Surrogate-model predictions

surrogate r2SCAN+rVV10 gives δ-NbN(100) with an orthorhombic Pd2B(010) overlayer an ideal work of separation (W_sep) of 1.86 J/m^2.

surrogate r2SCAN+rVV10 predicts that monoclinic Sr2B2O5(001) with a bcc K(110) overlayer (remark: this method failed a lab check: work of separation) has an ideal work of separation (W_sep) of 0.33 J/m^2.

surrogate r2SCAN+rVV10 gives R-3 MgTiO3(01-12) on Fd-3m Si(110) an ideal work of separation (W_sep) of 1.59 J/m^2.

surrogate r2SCAN+rVV10 gives trigonal Hf2N2S(0001) with a rhombohedral GeSb2Te4(0001) overlayer an ideal work of separation (W_sep) of 0.31 J/m^2.